Calculated results with some random noise added

{"formula": "hexagonal boron nitride", "sg": "#194", "case": "lithium diffusing interstitially, 1+ charge state", "xc": "approximate r2SCAN meta-GGA", "migration barrier (within the (0 0 1) plane) [eV]": 0.59}
{"formula": "θ-aluminum(III) oxide", "sg": "#12", "case": "bromine diffusing interstitially, 1- charge state", "xc": "approximate r2SCAN meta-GGA", "remark": "In r2SCAN a form with the displaced host atom further from the guest, or the host further rearranged, lies up to 0.5 eV below the lowest compact form", "migration barrier (along [0 1 0]) [eV]": 1.4}
{"formula": "orthorhombic yttrium(III) fluoride", "sg": "#62", "case": "tin diffusing interstitially, 4+ charge state", "xc": "approximate r2SCAN meta-GGA", "migration barrier (along [0 1 0]) [eV]": 1.19}
{"formula": "zircon-type ZrSiO4", "sg": "#141", "case": "fluorine diffusing interstitially, 1- charge state", "xc": "approximate r2SCAN meta-GGA", "migration barrier (along [0 0 1]) [eV]": 0.19}